Within ML-r²SCAN, the Fe₂GeKN(112) surface (Cmcm, No. 63) is found to have an electron work function of 3.3 eV.